Learned estimates of DFT results for known or invented materials:

Within ML-r2SCAN+rVV10 shifted to the HSE06 gap, C<sub>9</sub>H<sub>4</sub>ClErN<sub>2</sub>O<sub>8</sub> (P-1) is found to have a photon energy at which the direct absorption coefficient reaches 10 μm⁻¹ of 4.04 eV.
Within ML-r2SCAN+rVV10, BiScSb<sub>2</sub>O<sub>8</sub> (C2/m) is found to have a valence-band separation E<sub>v1</sub> − E<sub>v2</sub> of 0.626 eV.
Within ML-r2SCAN, Na<sub>2</sub>FSn (Cmcm) is found to have an E-modulus of 38.3 GPa.
Within ML-r2SCAN, LaTlO3 (Pnma) (at 300 K) is found to have a median phonon scattering time for heat-carrying modes of 5.2 ps.